ML-r²SCAN+rVV10 shifted to the HSE06 gap predicts that C10H10N4O2S2 (P-1) has a birefringence in the long-wavelength limit of 0.43. ML-r²SCAN shifted to the HSE06 gap gives NaLi3Hf2O6 (C2/m) a birefringence in the long-wavelength limit of 0.069. ML-r²SCAN shifted to the HSE06 gap gives Sr2MgHfS5 (Cmc21) a birefringence in the long-wavelength limit of 0.101. ML-r²SCAN shifted to the HSE06 gap gives Sc2CuS4 (P21/c) a birefringence in the long-wavelength limit of 0.127. ML-r²SCAN shifted to the HSE06 gap predicts that Ag2Mg3I8 (C2/m) has a birefringence in the long-wavelength limit of 0.0252. ML-r²SCAN shifted to the HSE06 gap + SOC predicts that MgAl2GeSb4 (I-42m) has a birefringence in the long-wavelength limit of 0.043. ML-r²SCAN+U shifted to the HSE06 gap gives TeTiMoO6 (P42nm) a birefringence in the long-wavelength limit of 0.209. ML-r²SCAN+U shifted to the HSE06 gap gives Zr2Ga3W2S6O6 (R3) a birefringence in the long-wavelength limit of 0.143. ML-r²SCAN+U shifted to the HSE06 gap predicts that CoAu2Se8 (P21/c) has a birefringence in the long-wavelength limit of 0.71. ML-r²SCAN+rVV10 shifted to the HSE06 gap predicts that LiSnN (P63mc) has a birefringence in the long-wavelength limit of 0.248. ML-r²SCAN shifted to the HSE06 gap predicts that LiSr2Nb3O10 (P1) has a birefringence in the long-wavelength limit of 0.058. ML-r²SCAN+rVV10 shifted to the HSE06 gap gives HgSn2Se4 (C2) a birefringence in the long-wavelength limit of 0.32.